Within ML-r2SCAN+rVV10 with HSE06 band edges, arsenic at the germanium position (AsGe) in Cu2CdGeTe2Se2 [C2] (under the most favorable growth conditions for the defect) (remark: further charges may be stable) is found to have a formation energy with Fermi level at valence band top (charge 0) of 1.39 eV. Within ML-r2SCAN with HSE06 band edges, antisite indium on the silver sublattice (InAg) in orthorhombic silver indium selenide (under the most favorable growth conditions for the defect) (remark: further charges may be stable) is found to have a formation energy with Fermi level at valence band top (charge 0) of 1.22 eV. Within ML-r2SCAN+rVV10 with HSE06 band edges, Te on S's site in Cd4TeS3 [Pmn21] (in the growth that favours it most) (remark: further charges may be stable) is found to have a formation energy with Fermi level at valence band top (charge 0) of 0.08 eV. Oxygen at the arsenic position (OAs) in MgAs4 [P4_12_12] (under the most favorable growth conditions for the defect) was studied in ML-r2SCAN with HSE06 band edges (remark: further charges may be stable), where its formation energy with Fermi level at valence band top (charge 0) equals 3.20 eV.